Properties predicted by machine learning for known or invented materials (not calculations)

When Os1 Ru1 Ta6 (space group I4/mmm, No. 139) is calculated with ML-DFT-r2SCAN, the plasma frequency is 4.86 eV.
We ran ML-DFT-r2SCAN on Hf2GaGe3 (space group Amm2) and found that its plasma frequency is 4.10 eV.